Estimates, from a fitted model

For each compound: ML-estimated compression modulus [GPa]; ML-estimated melting point [kelvin]
gadolinium lead sulfide (Gd2Pb2S7) is 58, 1319
Zn7O12Pr (C2/m, #12) is 150, 1439
Ti2BS is 164, 2249
europium barium germanide (EuBaGe) is 29.6, 1381
Mo3Sb6.61Te0.39 is 113, 1473
scandium samarium antimonide (ScSm3Sb5) (P63/mcm, #193) is 70, 1764
TiOs12 is 382, 2985
manganese copper nickel antimonide (MnCu0.95Ni0.05Sb) is 63, 1084